ScZrRbS4 (space group P1) by ML-r2SCAN+rVV10 and HSE06 → electronic dielectric constant 5.23
NdTeO3Br (space group P4/nmm) by ML-r2SCAN+rVV10 → average electron effective mass 0.33 m_e
CoAuSe4 (space group P2/m), (100) surface by ML-r2SCAN → E_vac − EF 5.58 eV
Ir3Ni2Ca (space group C2/m) by ML-r2SCAN → shear modulus G 85 GPa
AlZn5Rh6 (space group Immm) by ML-r2SCAN → predicted band-gap energy 0.00 eV
amorphous As56Sc44 oxynitride with 33% N by an ML model of a learned potential → mass density 4.16 g/cm^3
Be8Al4P4SeS7 (space group Pmmn) by ML-r2SCAN+rVV10 → heat of formation -0.98 eV atom⁻¹
AlSc4Te3 (space group P2/c) by ML-r2SCAN → Drude plasma energy ħΩ_p 2.66 eV
MoInAuS4 (space group P2), Mo-site vacancy by ML-HSE06 (remark: further charges may be stable) → (0/1−) defect level above the top of the valence band 0.67 eV
In4Rh5Nb (space group P4/mmm) by ML-r2SCAN → Drude plasma energy ħΩ_p 4.35 eV
BaMg2P2 (0001) (P-3m1) on top of MnTe (0001) (P63/mmc) by ML-r2SCAN+rVV10 (remark: this method failed a lab check) → ideal work of separation 0.37 J m-2
(101) PtScLa surface (space group I4/mmm) by ML-r2SCAN → E_vac − EF 2.68 eV